Pd₄RhCa₅ (#123) / ML-r2SCAN / elastic constant (C13) 49 GPa
HfScN (#156) / ML-r2SCAN / elastic constant (C13) 52 GPa
Pt₄Sn₃Ga₂YAc₃ (#65) / ML-r2SCAN / elastic constant (C13) 69 GPa
Mg₂LaCa₂ (#63) / ML-r2SCAN / elastic constant (C13) 17 GPa
NiIrW₂ (#25) / ML-r2SCAN / elastic constant (C13) 192 GPa
In₃SnLa₄ (#123) / ML-r2SCAN / elastic constant (C13) 46 GPa
Au₂₀Pd₆AgBa₄ (#12) / ML-r2SCAN / elastic constant (C13) 82 GPa
Zn7GaSn6Ru2 (P4/mmm) / ML-r2SCAN / elastic constant (C13) 60 GPa
Ag₂SiS₃ (#15) / ML-r2SCAN+rVV10 / elastic constant (C13) 37 GPa
Pd₅TeGa₂ (#115) / ML-r2SCAN / elastic constant (C13) 112 GPa
BiLi₃K₂S₄ (#14) / ML-r2SCAN / elastic constant (C13) 18 GPa
Ca8Ag28P19 (Pnma) / ML-r2SCAN / elastic constant (C13) 58 GPa
Bi₂GaAlMg₃Te₄Se₃ (#82) / ML-r2SCAN+rVV10 and r2SCAN / elastic constant (C13) 31 GPa
Pt₁₈Ga₁₄Al₂La₁₅ (#12) / ML-r2SCAN / elastic constant (C13) 77 GPa
GaCo₂Ca₂ (#71) / ML-r2SCAN / elastic constant (C13) 33 GPa
TiBi₂Se₅ (#36) / ML-r2SCAN / elastic constant (C13) 17 GPa
HoErNi2Ge6 (P4/mmm) / ML-r2SCAN / elastic constant (C13) 68 GPa
Sn₂LaTe₂ (#164) / ML-r2SCAN+rVV10 / elastic constant (C13) 20 GPa
Mg₅Si (#189) / ML-r2SCAN / elastic constant (C13) 32 GPa
NiHoGe₃ (#65) / ML-r2SCAN / elastic constant (C13) 60 GPa
AuTl₃O₆ (#2) / ML-r2SCAN / elastic constant (C13) 101 GPa
SrZn3Pb4O10 (C2) / ML-r2SCAN / elastic constant (C13) 71 GPa
Zn₂HgAg₂ (#166) / ML-r2SCAN / elastic constant (C13) 59 GPa
OsTl₃Y₃La₃ (#167) / ML-r2SCAN / elastic constant (C13) 35 GPa